Estimated by a model fitted to DFT

estimated r²SCAN+rVV10 gives cubic CoAl(110)/ferroelectric orthorhombic HfO2(110) (remark: this method failed a lab check: work of separation) a W_sep of 1.94 J m⁻².
estimated r²SCAN+rVV10 gives antiperovskite Ti3AlN(111)/trigonal Ag2F(10-10) a W_sep of 3.54 J m⁻².